Estimated by a model fitted to DFT

1. rutile (titania), defect pair of a Fe atom occupying a Ti lattice site and a Ta atom occupying a Ti lattice site: ML-predicted HSE06 (remark: shallow levels aren't counted) trap level Et − Ev (1+/0) 0.93 eV
2. corundum (aluminium oxide), defect pair of a C atom occupying an O lattice site and an O self-interstitial: ML-HSE06 (remark: shallow levels aren't counted) trap level Et − Ev (2−/4−) 5.59 eV
3. o-hafnium dioxide (space group Pca21), defect pair of interstitial H and interstitial Mn: surrogate HSE06 (remark: shallow levels aren't counted) trap level Et − Ev (2−/3−) 5.67 eV
4. beta-gallia, defect pair of a Ni atom occupying a Ga lattice site and interstitial K: ML-HSE06 (remark: shallow levels aren't counted) trap level Et − Ev (1+/0) 1.08 eV
5. monoclinic zirconium oxide, defect pair of a Ba atom occupying a Zr lattice site and a Ga atom occupying a Zr lattice site: ML-HSE06 (remark: shallow levels aren't counted) trap level Et − Ev (0/1−) 0.84 eV
6. tetragonal germanium oxide, defect pair of a Ge monovacancy and interstitial Cr: surrogate HSE06 (remark: shallow levels aren't counted) trap level Et − Ev (2+/1+) 0.65 eV
7. gallium(III) arsenide (GaAs), defect pair of a Cl atom occupying an As lattice site and interstitial Cr: ML-estimated HSE06 (remark: shallow levels aren't counted) trap level Et − Ev (2+/1+) 0.78 eV
8. 2H-tungsten(IV) selenide (space group P63/mmc), defect pair of an Al atom occupying a W lattice site and a Ge atom occupying a W lattice site: ML-predicted HSE06 (remark: shallow levels aren't counted) trap level Et − Ev (1−/2−) 0.58 eV
9. indium gallium zinc oxide (InGaZnO4) (space group P2/m), defect pair of a N atom occupying an O lattice site and a Sc atom occupying a Zn lattice site, chemically ordered alloy: ML-estimated HSE06 (remark: shallow levels aren't counted) trap level Et − Ev (1+/0) 1.39 eV
10. gallium(III) antimonide (GaSb), defect pair of a N atom occupying a Sb lattice site and a Na atom occupying a Ga lattice site: estimated HSE06 (remark: shallow levels aren't counted) trap level Et − Ev (0/1−) 0.04 eV
11. alpha-quartz silicon dioxide, defect pair of a P atom occupying an O lattice site and interstitial vanadium: estimated HSE06 (remark: shallow levels aren't counted) trap level Et − Ev (2+/1+) 2.11 eV
12. disilicon dinitride oxide (Si2N2O) (space group Cmc21), defect pair of a C atom occupying an O lattice site and a La atom occupying a Si lattice site: ML-estimated HSE06 (remark: shallow levels aren't counted) trap level Et − Ev (1−/2−) 4.03 eV